Er$_{3}$MnPd$_{2}$SrSn$_{2}$ (space group Amm2) by ML-r2SCAN → B$_{0}$ 72 GPa